ML-r2SCAN meta-GGA gives LiTiIr2 (space group I4/mmm) an enthalpy of formation of -0.64 eV atom⁻¹.
ML-r2SCAN meta-GGA predicts that Sr3SbAs (space group Pm-3m) has an enthalpy of formation of -1.21 eV atom⁻¹.
ML-r2SCAN meta-GGA predicts that Cu4Ga2Mg3 (space group No. 12) has an enthalpy of formation of -0.14 eV atom⁻¹.
ML-r2SCAN meta-GGA predicts that AlC2Cr4P (space group No. 187) has an enthalpy of formation of -0.17 eV atom⁻¹.
ML-r2SCAN meta-GGA predicts that Mn2SnTe4 (space group P2/m) has an enthalpy of formation of -0.38 eV atom⁻¹.
ML-r2SCAN meta-GGA predicts that AlAu8B2 (space group No. 12) has an enthalpy of formation of 0.04 eV atom⁻¹.
ML-r2SCAN meta-GGA gives GeS2Ta (space group No. 194) an enthalpy of formation of -0.82 eV atom⁻¹.
ML-r2SCAN+rVV10 predicts that Ga6PbSe18Si2Te3Zr (space group No. 5) has an enthalpy of formation of -0.60 eV atom⁻¹.
ML-r2SCAN+rVV10 gives Ag2ZnCl5 (space group C2/c) an enthalpy of formation of -0.88 eV atom⁻¹.
ML-r2SCAN meta-GGA predicts that Ga2LaY2Zn4 (space group No. 12) has an enthalpy of formation of -0.53 eV atom⁻¹.
ML-r2SCAN+U predicts that O12P3WZnZr (space group No. 129) has an enthalpy of formation of -2.53 eV atom⁻¹.
ML-r2SCAN+rVV10 predicts that InSnGeSb (space group C2) has an enthalpy of formation of -0.02 eV atom⁻¹.